Estimates from a network trained on simulations for materials that may not exist (not calculations)

interface between GaMo and Al₂O₃, with 2 interfacial O atoms per nm²
functional: ML-r2SCAN
remark: a learned potential made the glass
unrelaxed work of separation: 1.41 J m-2

interface between Ir₃Si and SiO₂
functional: ML-r2SCAN
remark: a learned potential made the glass
unrelaxed work of separation: 0.56 J m-2

interface between crystalline IrNi and HfO₂
functional: ML-r2SCAN
remark: a learned potential made the glass
unrelaxed work of separation: 1.56 J m-2

interface between BaSb and SiO₂
functional: ML-r2SCAN
remark: a learned potential made the glass
unrelaxed work of separation: 1.31 J m-2

interface between Tc₃Ag and HfO₂
functional: ML-r2SCAN
remark: a learned potential made the glass
unrelaxed work of separation: 1.21 J m-2

interface between W₃Sr and HfO₂
functional: ML-r2SCAN
remark: a learned potential made the glass
unrelaxed work of separation: 2.35 J m-2

interface between Ti₃Zr and SiO₂
functional: ML-r2SCAN
remark: a learned potential made the glass
unrelaxed work of separation: 3.45 J m-2

interface between crystalline Mo₃SiN₄ and ZrO₂, with 2 interfacial O atoms per nm²
functional: ML-r2SCAN
remark: a learned potential made the glass
unrelaxed work of separation: 3.53 J m-2

interface between BiCa and Al₂O₃
functional: ML-r2SCAN
remark: a learned potential made the glass
unrelaxed work of separation: 1.59 J m-2

interface between crystalline RuTa and HfSiO₄
functional: ML-r2SCAN
remark: a learned potential made the glass
unrelaxed work of separation: 2.36 J m-2

interface between largely disordered Ni₃Zr and HfO₂, with 7 interfacial O atoms per nm²
functional: ML-r2SCAN
remark: a learned potential made the glass
unrelaxed work of separation: 3.59 J m-2

Ta on amorphous HfSiO4 with 4.5 O/nm² between them
functional: ML-r2SCAN
remark: a learned potential made the glass
unrelaxed work of separation: 1.90 J m-2